A fitted model's guesses for materials that may not exist:

a-Al2O3 covered by WSi by ML-r2SCAN meta-GGA (remark: a learned potential made the glass; this method failed a lab check) => effective work function 4.19 eV
Pb4Ti2Sb2O13 in P1, #1 by ML-r2SCAN+rVV10 => shear modulus 71 GPa
Li7Fe3O14 in Cm, #8 by ML-r2SCAN+U => energy of formation -1.34 eV per atom
β-Ga2O3(100) contacted by AuSn by ML-r2SCAN meta-GGA => interface energy 1.21 J/m²
potassium bismuthate in P4mm, #99, (100) surface by ML-r2SCAN meta-GGA => work function 5.22 eV
Os3V on amorphous SiO2 by ML-r2SCAN meta-GGA (remark: a learned potential made the glass; this method failed a lab check) => effective work function 4.39 eV
Na12YReC4N18 in I2_12_12_1, #24 by ML-HSE06 hybrid DFT => static permittivity 8.2
amorphous Sn23Sb5Te72 by ML-HSE06 hybrid DFT (remark: a learned potential made the glass) => predicted gap without tail states 1.10 eV
TlCd2I5 in I4/mcm, #140 by ML-HSE06 hybrid DFT => electronic permittivity 5.05
HfRhB in I4/mmm, #139 by ML-r2SCAN meta-GGA => shear modulus 125 GPa
interface of AlAs with AlAs1−xPx (x = 0.1875), strained to GaAs0.875P0.125 (001) by ML-HSE06+SOC (remark: this method failed a lab check) => electron barrier from the first layer into the second -0.07 eV
P-3m1 SnS2(0001)/Cmcm InPO4(011) heterostructure by ML-r2SCAN+rVV10 with HSE06 band edges => valence offset (film less substrate) 1.34 eV
NiZrS6 in Pm by ML-r2SCAN and r2SCAN+rVV10 => electronic permittivity 9.6
Pb2ZnSi2O7 in P-421m by ML-r2SCAN meta-GGA => shear modulus 37.0 GPa
AgZnGa2 in C2/c, (11-1) surface by an ML model of the study of adsorption in HSE06 (starting from r2SCAN's structures) => adsorption energy of CO by HSE06 -0.21 eV
Ba2SrUO6 in Fm-3m, #225 by ML-r2SCAN meta-GGA => static permittivity 20.3
TmMnGe in Pnma, #62 by ML-r2SCAN, quasi-harmonic to first order => mean linear thermal expansion at 300 K by r2SCAN 12.1 10⁻⁶/K
Si(001) contacted by CuS, with B segregation by ML-r2SCAN with HSE06 band edges (remark: this method failed a lab check) => electron barrier 0.52 eV
Li16CoRh7 in P6/mmm, #191 by ML-r2SCAN meta-GGA => energy of formation -0.08 eV per atom
amorphous Al75Y25 oxide by ML-r2SCAN meta-GGA (remark: a learned potential made the glass) => static dielectric constant 11.0
Fm-3m Cu(111) on a Fm-3m SrPo(100) substrate by ML-r2SCAN+rVV10 with HSE06 band edges (remark: this method failed a lab check) => electron barrier 0.50 eV
BiLiPdSe3 in P2_12_12_1, #19, V_Se defect by ML-r2SCAN with HSE06 band edges (remark: further charges may be stable) => transition level above valence band (+1/0) 0.57 eV
titanium orthosilicate in F-43m, #216, (221) surface, from the bulk band edges by ML-HSE06 hybrid DFT => ionization potential 9.27 eV
Ba-doped Pt at 550 K by ML-r2SCAN meta-GGA => free energy of segregation to grain boundaries -1.98 eV